Surrogate-model predictions

With ML-predicted r²SCAN+rVV10, we obtain for Gd2Sn2O7(110) [Fd-3m] on NaAlF4(010) [Cmcm] an ideal work of separation of 0.79 J/m^2.
With ML-predicted r²SCAN+rVV10, we obtain for Sb2Te(0001) [P-3m1] on AlSb(111)B [F-43m] (remark: this method failed a lab check: work of separation) an ideal work of separation of 0.48 J/m^2.
Calculations on HfO2(100) [P4_2/nmc] on GeO2(10-11) [P3_121] with ML-predicted r²SCAN+rVV10 yield an ideal work of separation of 2.38 J/m^2.
Calculations on TiN(100) [Fm-3m] on LaCuO2(01-12) [R-3m] with ML-predicted r²SCAN+rVV10 (remark: this method failed a lab check: work of separation) yield an ideal work of separation of 1.18 J/m^2.
With ML-predicted r²SCAN+rVV10, we obtain for SrNb4O6(001) [P4/mmm] on Al(111) [Fm-3m] an ideal work of separation of 1.03 J/m^2.
Calculations on Tm2O2S(0001) [P-3m1] on Si2N2O(010) [Cmc2_1] with ML-predicted r²SCAN+rVV10 yield an ideal work of separation of 2.35 J/m^2.
Calculations on Nb(110) [Im-3m] on MgV2O6(001) [C2/m] with ML-predicted r²SCAN+rVV10 (remark: this method failed a lab check: work of separation) yield an ideal work of separation of 2.53 J/m^2.
Calculations on Pm-3m TmIn3(111) on Fm-3m RbCl(100) with ML-predicted r²SCAN+rVV10 (remark: this method failed a lab check: work of separation) yield an ideal work of separation of 0.36 J/m^2.
Calculations on Nb(110) on W5Si3(101) (W5Si3 structure) with ML-predicted r²SCAN+rVV10 (remark: this method has passed no lab check, and failed one on pairs that react) yield an ideal work of separation of 4.44 J/m^2.
Calculations on I4/mmm In(101) on Fd-3m NdMg2(100) with ML-predicted r²SCAN+rVV10 yield an ideal work of separation of 1.84 J/m^2.
With ML-predicted r²SCAN+rVV10, we obtain for P63/mmc NiSb(10-11) on Cmcm YSi(010) an ideal work of separation of 3.13 J/m^2.
Calculations on NiSi3P4(100) [I-42m] on LaN(100) [Fm-3m] with ML-predicted r²SCAN+rVV10 yield an ideal work of separation of 1.6 J/m^2.